# A fitted model's guesses for known or invented materials (not first-principles results)

| formula | symmetry | system | functional | result |
|---|---|---|---|---|
| ZnMg3Te4 (01-13) surface | P3m1 | - | ML-DFT (r2SCAN) | S adsorption energy (r2SCAN) 0.01 eV |
| CoGa3 | Pm-3m | (111) surface | ML-RPBE | DFT-RPBE adsorption energy E_ads of H -0.01 eV |
| YSr5Te4 (310) surface | I4/m | - | an ML model of the study of adsorption in HSE06+D4 (starting from r2SCAN+rVV10's structures) | ΔE_O* (HSE06+D4) -2.59 eV |
| ZrZnPd2 (110) surface | Fm-3m | - | ML-RPBE | DFT-RPBE adsorption energy E_ads of N -1.16 eV |
| Th6Au7PdSb10 (01-18) surface | R-3 | - | an ML model of the study of adsorption in HSE06 (starting from r2SCAN's structures) | ΔE_ads(COOH) at the HSE06 level -1.41 eV |
| BaRuMg2 | Cmcm | (041) surface | ML-DFT (r2SCAN) | H adsorption energy (r2SCAN) -0.75 eV |
| In2NiCa (131) surface | Cmcm | - | ML-RPBE | DFT-RPBE adsorption energy E_ads of C 2.98 eV |
| Ni8Cu3Ga4Sn2Ge2 | P1 | (001) surface | ML-DFT (r2SCAN) | CH3 adsorption energy (r2SCAN) 0.62 eV |